ML estimates for possibly hypothetical materials:

* amorphous SiO$_2$/HfO$_2$ gate stack with 75% V–25% B oxide dipole layer: ML-r2SCAN meta-GGA (remark: a learned potential made the glass; this method failed a lab check; the HfO2 is largely crystalline) ΔV$_{th}$ -0.21 V
* amorphous SiO$_2$/HfO$_2$ gate stack with 75% C–25% Ce oxide dipole layer: ML-r2SCAN meta-GGA (remark: a learned potential made the glass; this method failed a lab check; the HfO2 is largely crystalline) ΔV$_{th}$ -0.66 V
* amorphous SiO$_2$/HfO$_2$ gate stack with 75% Ga–25% Gd oxide dipole layer: ML-r2SCAN meta-GGA (remark: a learned potential made the glass; this method failed a lab check; the HfO2 is largely crystalline) ΔV$_{th}$ -0.06 V
* amorphous SiO$_2$/HfO$_2$ gate stack with 75% Ra–25% Ge oxide dipole layer: ML-r2SCAN meta-GGA (remark: a learned potential made the glass; this method failed a lab check; the HfO2 is largely crystalline) ΔV$_{th}$ -1.01 V
* amorphous SiO$_2$/HfO$_2$ gate stack with 75% Li–25% Eu oxide dipole layer: ML-r2SCAN meta-GGA (remark: a learned potential made the glass; this method failed a lab check; the HfO2 is largely crystalline) ΔV$_{th}$ -0.77 V
* amorphous SiO$_2$/HfO$_2$ gate stack with 50% Nb–50% Sc oxide dipole layer: ML-r2SCAN meta-GGA (remark: a learned potential made the glass; this method failed a lab check; the HfO2 is largely crystalline) ΔV$_{th}$ -0.11 V
* amorphous SiO2/HfO2 with an oxide layer of 50% Bi and 50% Ba: ML-r2SCAN meta-GGA (remark: a learned potential made the glass; this method failed a lab check; the HfO2 is largely crystalline) ΔV$_{th}$ -1.16 V
* amorphous SiO$_2$/HfO$_2$ gate stack with 75% Sr–25% U oxide dipole layer: ML-r2SCAN meta-GGA (remark: a learned potential made the glass; this method failed a lab check; the HfO2 is largely crystalline) ΔV$_{th}$ -0.75 V